Q: What does ML-HSE06+SOC give for AlAs0.0625Sb0.9375/InP0.3125Sb0.6875 on GaSb(001) (remark: this method failed a lab check)?
A: The valence-band offset (AlAs0.0625Sb0.9375 minus InP0.3125Sb0.6875) is -0.43 eV.

Task: estimate the ML-r2SCAN+rVV10 with HSE06 band edges result for Pna21 ZnCl2(110) on P21/m V2O5(001).
Answer: valence-band offset (ZnCl2 minus V2O5) 1.33 eV

Q: What does ML-r²SCAN give for hexagonal PrZnGe (P6_3mc)?
A: The compression modulus is 77 GPa.

Task: estimate the ML-r2SCAN+D3 result for amorphous silicon-arsenic-selenium (48 at.% Si, 28 at.% As and 24 at.% Se) (remark: a learned potential made the glass).
Answer: estimated band gap Eg excluding band-tail states 1.67 eV

Task: estimate the ML-r²SCAN result for La2O3 (Pnma).
Answer: me* 0.84 m_0

Task: estimate the ML-DD-RSH-CAM result for a carbon-on-phosphorus substitution in trigonal AlSiP (P3m1) (remark: further charges may be stable).
Answer: (0/1+) charge transition level above the VBM 0.01 eV

Task: estimate the ML-r2SCAN+rVV10 result for CuZn(110)/delafossite-structured PtCoO2(11−20) (remark: this method failed a lab check).
Answer: separation work 2.31 J m-2

Task: estimate the ML-r2SCAN+rVV10 result for orthorhombic Li9Ga4P3S18 (Imm2).
Answer: compression modulus 33.3 GPa

Q: What does ML-HSE06 give for monoclinic IrAsP (P2/m)?
A: The estimated band-gap energy is 1.14 eV.

Q: What does ML-r2SCAN with hybrid band edges give for a film of a-B0.6Mg0.4O1.54Sc0.17 on GaN (remark: a learned potential made the glass; this method failed a lab check)?
A: The conduction band discontinuity (B0.6Mg0.4O1.54Sc0.17 minus GaN) is 3.25 eV.

Q: What does ML-r²SCAN give for orthorhombic CsFeO2 (Iba2)?
A: The clamped-ion permittivity ε∞ computed with the r2SCAN functional is 3.88.

Task: estimate the ML-r²SCAN result for hexagonal SrTiSi3O9 (P-6c2).
Answer: E_form -3.21 eV per atom

Task: estimate the ML-r2SCAN+U result for orthorhombic CaMnO2 (Pnma).
Answer: me* 0.49 m_0

Q: What does ML-r²SCAN give for a neutral vacant gold site in triclinic MgCuSn4Au16 (P1) (Au-rich)?
A: The formation energy E_f is 0.11 eV.

Q: What does ML-r2SCAN with HSE06 band edges give for a fluorine-on-oxygen substitution in monoclinic AlTeO4 (C2/m) (in the growth that favours it most) (remark: further charges may be stable)?
A: The midgap formation energy is 0.56 eV.

Q: What does ML-r²SCAN give for orthorhombic CsMg2NiSb2Ru2 (Cmce)?
A: The E_form is -0.27 eV per atom.